Machine-learning estimates, not calculations

Q: What does ML-estimated HSE06 give for La on B's site next to Li on B's site in BN (F-43m) (remark: shallow levels aren't counted)?
A: The (-1/-2) level measured from the valence band maximum is 2.7 eV.